monoclinic VCoCuO₆ (P2₁, monoclinic), O-site vacancy, in the growth that favours it most by ML-r2SCAN with HSE06 band edges (remark: further charges may be stable) -> E_form (EF at midgap) 0.46 eV
NiC2O2 (C2/m), Ni vacancy, in the growth that favours it most by ML-r2SCAN with HSE06 band edges (remark: further charges may be stable) -> E_form (EF at midgap) 1.99 eV
tetragonal barium molybdate (BaMoO₄) (I4₁/a, tetragonal), antisite Mo on the Ba sublattice, in the growth that favours it most by ML-r2SCAN with HSE06 band edges (remark: further charges may be stable) -> E_form (EF at midgap) 2.07 eV
tetragonal NiHg₂MgSe₄ (I-4, tetragonal), Hg-site vacancy, in the growth that favours it most by ML-r2SCAN+rVV10 with HSE06 band edges (remark: further charges may be stable) -> E_form (EF at midgap) 1.30 eV
CaBPO5 (P3221), Cl on O's site, in the growth that favours it most by ML-r2SCAN with HSE06 band edges (remark: further charges may be stable) -> E_form (EF at midgap) 2.61 eV
monoclinic Al₂Li₂SeS₃ (C2, monoclinic), Al-site vacancy, in the growth that favours it most by ML-r2SCAN with HSE06 band edges (remark: further charges may be stable) -> E_form (EF at midgap) 2.99 eV
monoclinic SiIrSe (P2₁, monoclinic), I substitutional on Se, in the growth that favours it most by ML-r2SCAN with HSE06 band edges (remark: further charges may be stable) -> E_form (EF at midgap) 2.34 eV
orthorhombic CaBaSi (Pnma, orthorhombic), H in an interstitial position by an ML model of the study of a defect (r2SCAN, against HSE06's band edges) (remark: further charges may be stable) -> defect formation energy (DFE) with EF at the center of the band gap, under defect-favoring growth conditions 0.41 eV
orthorhombic GdLa₃O₆ (Cmc2₁, orthorhombic), Ag substitutional on Gd, in the growth that favours it most by ML-r2SCAN with HSE06 band edges (remark: further charges may be stable) -> E_form (EF at midgap) 0.56 eV
ZnAl2TiN4 (Pc), Fe on Ti's site by an ML model of the study of a defect (r2SCAN, against HSE06's band edges) (remark: further charges may be stable) -> defect formation energy (DFE) with EF at the center of the band gap, under defect-favoring growth conditions 1.41 eV
monoclinic YSrF₅ (C2/c, monoclinic), Mg substitutional on Y, in the growth that favours it most by ML-r2SCAN with HSE06 band edges (remark: further charges may be stable) -> E_form (EF at midgap) -0.81 eV
monoclinic ScBiSe₃ (C2/m, monoclinic), Se-site vacancy, in the growth that favours it most by ML-r2SCAN+rVV10 with HSE06 band edges (remark: further charges may be stable) -> E_form (EF at midgap) 1.07 eV
stannite-type CZTSe, Cu-site vacancy, in the growth that favours it most by ML-r2SCAN with HSE06 band edges (remark: further charges may be stable) -> E_form (EF at midgap) 0.36 eV
monoclinic InAgTeSe (Cc, monoclinic), Se self-interstitial, in the growth that favours it most by ML-r2SCAN+rVV10 with HSE06 band edges (remark: further charges may be stable) -> E_form (EF at midgap) 1.48 eV
CdCeAsS (R3m), S on As's site, in the growth that favours it most by ML-r2SCAN+rVV10 with HSE06 band edges (remark: further charges may be stable) -> E_form (EF at midgap) 0.68 eV
monoclinic HfNiF₇ (P2₁, monoclinic), O in an interstitial position by an ML model of the study of a defect (r2SCAN+rVV10, against HSE06's band edges) (remark: further charges may be stable) -> defect formation energy (DFE) with EF at the center of the band gap, under defect-favoring growth conditions 2.40 eV
CuGa3As2Te2 (P-4m2), Mg on Cu's site, in the growth that favours it most by ML-r2SCAN+rVV10 with HSE06 band edges (remark: further charges may be stable) -> E_form (EF at midgap) 0.72 eV
tetragonal GaTlHoP₇ (I-42d, tetragonal), N substitutional on P, in the growth that favours it most by ML-r2SCAN with HSE06 band edges (remark: further charges may be stable) -> E_form (EF at midgap) 1.74 eV
rhombohedral InAsSe (R-3m, rhombohedral), As-site vacancy, in the growth that favours it most by ML-r2SCAN+rVV10 with HSE06 band edges (remark: further charges may be stable) -> E_form (EF at midgap) 1.43 eV
monoclinic Al₂AgLiTe₄ (Pm, monoclinic), Eu substitutional on Li, in the growth that favours it most by ML-r2SCAN+rVV10 with HSE06 band edges (remark: further charges may be stable) -> E_form (EF at midgap) 1.37 eV
tetragonal ZnCaF₄ (I4₁/a, tetragonal), O in an interstitial position, in the growth that favours it most by ML-r2SCAN with HSE06 band edges (remark: further charges may be stable) -> E_form (EF at midgap) 2.89 eV
cubic CrSbS (P2₁3, cubic), Cr self-interstitial, in the growth that favours it most by ML-r2SCAN with HSE06 band edges (remark: further charges may be stable) -> E_form (EF at midgap) 2.42 eV
In7AlP8 (F-43m), Al vacancy, in the growth that favours it most by ML-r2SCAN with HSE06 band edges (remark: further charges may be stable) -> E_form (EF at midgap) 2.57 eV
monoclinic Sn₂Zn₂AsP₃ (C2, monoclinic), Zn-site vacancy, in the growth that favours it most by ML-r2SCAN with HSE06 band edges (remark: further charges may be stable) -> E_form (EF at midgap) 1.81 eV